Crystal; Method; Remark; Electron barrier [eV]
film of Ti0.6Nb0.4O2.2 on GaN; ML-r2SCAN with hybrid band edges; "a learned potential made the glass; this method failed a lab check"; 0.7
film of Tb0.6Mg0.4O1.3 on ML MoS2; ML-r2SCAN with hybrid band edges; "a learned potential made the glass; this method failed a lab check; 4f levels left out"; 3.3
film of Y0.7Al0.3O1.09N0.27 on GaAs; ML-r2SCAN with hybrid band edges; "a learned potential made the glass; this method failed a lab check"; 1.7
film of Si0.8Ga0.2O1.63N0.18 on GaN; ML-r2SCAN with hybrid band edges; "a learned potential made the glass; this method failed a lab check"; 3.0
amorphous CaO on monolayer MoS2; ML-r2SCAN with hybrid band edges; "a learned potential made the glass; this method failed a lab check"; 2.9
amorphous Si0.8Ta0.2O2.1 on Si; ML-r2SCAN with hybrid band edges; "a learned potential made the glass; this method failed a lab check"; 1.9
amorphous Dy0.9La0.1O1.5 on GaN; ML-r2SCAN with hybrid band edges; "a learned potential made the glass; this method failed a lab check; 4f levels left out"; 1.3
amorphous Ti0.9Sm0.1O1.19N0.51 on InGaAs2; ML-r2SCAN with hybrid band edges; "a learned potential made the glass; this method failed a lab check; 4f levels left out"; 1.1
film of Si0.8P0.2O2.1 on 3C-SiC; ML-r2SCAN with hybrid band edges; "a learned potential made the glass; this method failed a lab check"; 3.8
film of Nb0.9Ta0.1O2.5 on Si; ML-r2SCAN with hybrid band edges; "a learned potential made the glass; this method failed a lab check"; 0.2
film of Sm2Si2O7 on GaN; ML-r2SCAN with hybrid band edges; "a learned potential made the glass; this method failed a lab check; 4f levels left out"; 2.7
film of Co0.5B0.5O0.33N0.78 on 4H-SiC; ML-r2SCAN with hybrid band edges; "a learned potential made the glass; this method failed a lab check"; 0.6